{"formula": "CsSbSe3", "sg": "Pnna", "xc": "ML-r2SCAN+rVV10", "shear modulus G [GPa]": 8.8}
{"formula": "La₅MoGa₄", "sg": "P4/mmm", "xc": "ML-DFT-r2SCAN", "shear modulus G [GPa]": 26.0}
{"formula": "TmHfGe", "sg": "P4/nmm", "xc": "ML-DFT-r2SCAN", "shear modulus G [GPa]": 56}
{"formula": "Sc₁₂Sn₂PSe₃S₂O₄", "sg": "P2/m", "xc": "ML-r2SCAN+rVV10", "shear modulus G [GPa]": 58}
{"formula": "Zn₂Cr₂O₇", "sg": "C2/c", "xc": "ML-r2SCAN+U", "shear modulus G [GPa]": 30.5}
{"formula": "VMnGa", "sg": "I4mm", "xc": "ML-DFT-r2SCAN", "shear modulus G [GPa]": 75}
{"formula": "Cs₂Na₂YBiBr₁₀", "sg": "Fm3̄m", "xc": "ML-r2SCAN+rVV10", "shear modulus G [GPa]": 8.7}
{"formula": "Ni₃Al₂B₂", "sg": "Cmmm", "xc": "ML-DFT-r2SCAN", "shear modulus G [GPa]": 90}
{"formula": "Sc₁₅Al₁₁Ge₆Pd₃Ru", "sg": "P3m1", "xc": "ML-DFT-r2SCAN", "shear modulus G [GPa]": 67}
{"formula": "Li₃BiBr₆", "sg": "P3̄1c", "xc": "ML-r2SCAN+rVV10", "shear modulus G [GPa]": 11.1}
{"formula": "PdCuAsO", "sg": "P4/nmm", "xc": "ML-DFT-r2SCAN", "shear modulus G [GPa]": 17.1}
{"formula": "AcInTeO₆", "sg": "P3̄1c", "xc": "ML-DFT-r2SCAN", "shear modulus G [GPa]": 50}